| formula | method | remark | W_sep [J m-2] |
|---|---|---|---|
| Fd-3m MgCu2(110) on Fm-3m BaS(100) | ML-r2SCAN+rVV10 | this method failed a lab check | 0.94 |